Machine-learning estimates, not calculations

When the Ni(111)–C54-type TiSi2(010) interface is calculated with surrogate r2SCAN+rVV10 (remark: this method has passed no lab check, and failed one on pairs that react), the work of separation is 4.11 J/m².

We ran surrogate r2SCAN+rVV10 on orthorhombic CoB(001) on a tetragonal MgSiAs2(100) substrate (remark: this method failed a lab check: work of separation) and found that its work of separation is 2.51 J/m².

We ran surrogate r2SCAN+rVV10 on trigonal ZrTe2(0001) on a L12 VIr3(111) substrate and found that its work of separation is 1.25 J/m².

When hexagonal V2AlC(0001) on a cubic SrMg(100) substrate is calculated with surrogate r2SCAN+rVV10, the work of separation is 2.43 J/m².

When hexagonal GaN(0001)A on a trigonal Er2O2Se(0001) substrate is calculated with surrogate r2SCAN+rVV10, the work of separation is 2.16 J/m².

We ran surrogate r2SCAN+rVV10 on Pm-3m TbZn(110) on Fm-3m SrO(100) (remark: this method failed a lab check: work of separation) and found that its work of separation is 1.02 J/m².

We ran surrogate r2SCAN+rVV10 on the Sr(001)–MoC(10−10) interface (remark: this method has passed no lab check, and failed one on pairs that react) and found that its work of separation is 2.24 J/m².

When tetragonal Co2B(110) on an orthorhombic Co2Si(001) substrate is calculated with surrogate r2SCAN+rVV10, the work of separation is 4.87 J/m².

We ran surrogate r2SCAN+rVV10 on bcc Li(100) on a tetragonal RuIn3(101) substrate (remark: this method failed a lab check: work of separation) and found that its work of separation is 1.91 J/m².

When Pm-3m Ti3AlN(111) on P63/mmc ZrNi3(0001) is calculated with surrogate r2SCAN+rVV10, the work of separation is 4.1 J/m².

We ran surrogate r2SCAN+rVV10 on Pbcm TlF(100) on Fd-3m Si(110) and found that its work of separation is 0.38 J/m².

We ran surrogate r2SCAN+rVV10 on P63/mmc Ta3AlC2(0001) on P-31m BaSb2O6(10-11) (remark: this method failed a lab check: work of separation) and found that its work of separation is 3.21 J/m².

We ran surrogate r2SCAN+rVV10 on hcp Er(0001) on a wurtz-stannite Cu2ZnSiS4(010) substrate (remark: this method failed a lab check: work of separation) and found that its work of separation is 1.97 J/m².

We ran surrogate r2SCAN+rVV10 on Al3Sc(111) on VN(001) (rock salt structure) (remark: this method has passed no lab check, and failed one on pairs that react) and found that its work of separation is 1.87 J/m².

We ran surrogate r2SCAN+rVV10 on cubic LaMg(110) on a hexagonal Ti2AlC(0001) substrate and found that its work of separation is 2.62 J/m².

When fcc Al(110) on a tetragonal Cu2ZnSnSe4(001) substrate is calculated with surrogate r2SCAN+rVV10 (remark: this method failed a lab check: work of separation), the work of separation is 1.43 J/m².

When Os(0001) on Ti-ended Ti2SC(0001) (211 MAX structure) is calculated with surrogate r2SCAN+rVV10 (remark: this method has passed no lab check, and failed one on pairs that react), the work of separation is 5.65 J/m².

We ran surrogate r2SCAN+rVV10 on the RuAl(110)–β-gallia-type Ga2O3(100) interface (remark: this method failed a lab check: a work of adhesion's change between two substrates) and found that its work of separation is 1.15 J/m².

When P63/mmc Nb2GaC(10-10) on Imma BaAg2(011) is calculated with surrogate r2SCAN+rVV10, the work of separation is 1.23 J/m².

When γ′-Cu3Al(100) on a tetragonal Ti2N(111) substrate is calculated with surrogate r2SCAN+rVV10, the work of separation is 3.3 J/m².

We ran surrogate r2SCAN+rVV10 on P4/nmm ZrSiSe(001) on P-43m Cu3TaSe4(100) (remark: this method failed a lab check: work of separation) and found that its work of separation is 0.47 J/m².

We ran surrogate r2SCAN+rVV10 on tetragonal PdHg(101) on a hexagonal Ba4Ta2O9(10-12) substrate (remark: this method failed a lab check: work of separation) and found that its work of separation is 0.71 J/m².

When Im-3m Na(111) on F-43m BeSe(110) is calculated with surrogate r2SCAN+rVV10 (remark: this method failed a lab check: work of separation), the work of separation is 0.56 J/m².

We ran surrogate r2SCAN+rVV10 on the Zr(0001)–Nb2C(01−11) interface (remark: this method has passed no lab check, and failed one on pairs that react) and found that its work of separation is 4.02 J/m².